crystal; theory; φ_Bn [eV]
RuAl(110) on a Li2O(111) substrate; ML-r²SCAN+rVV10 with HSE06 band edges; 4.70